Output of a DFT surrogate for materials that may not exist (not simulated directly).

cubic CsBr(100)/cubic GeTe(100) interface | ML-r2SCAN+rVV10 (remark: this method failed a lab check) | work of separation: 0.27 J/m²
Pnma PtSi(011) on P21/c TaON(100), fit 2 | ML-r2SCAN+rVV10 (remark: this method failed a lab check) | work of separation: 1.50 J/m²
hexagonal TaS$_{2}$(0001)/orthorhombic AlInN$_{2}$(010) [wurtzite (10-10)] interface | ML-r2SCAN+rVV10 (remark: this method failed a lab check) | work of separation: 0.77 J/m²
fcc Au(100)/hexagonal CdSe(10$\bar{1}$0) interface, coincidence cell 2 | ML-r2SCAN+rVV10 (remark: this method failed a lab check) | work of separation: 1.03 J/m²
tetragonal WSi$_{2}$(110)/tetragonal ZnSnAs$_{2}$(110) interface | ML-r2SCAN+rVV10 (remark: this method failed a lab check) | work of separation: 1.69 J/m²
marcasite-type NiSb$_{2}$(101)/monoclinic BiVO$_{4}$(010) interface | ML-r2SCAN+rVV10 (remark: this method failed a lab check) | work of separation: 0.47 J/m²
P42/ncm AuI(001) on F-43m AlSb(110) | ML-r2SCAN+rVV10 (remark: this method failed a lab check) | work of separation: 0.17 J/m²
Pm-3m SrHg(111) on Fm-3m CaS(100) | ML-r2SCAN+rVV10 (remark: this method failed a lab check) | work of separation: 0.62 J/m²